- orthorhombic Mn₂PdPtRh₂O₈ (Pmmn, No. 59): ML-HSE06 estimated bandgap energy 1.53 eV